## ordered Hf0.5Zr0.5O2 (Pca21, no. 29), (100) surface
ML-DFT-r2SCAN results
ionisation energy: 7.36 eV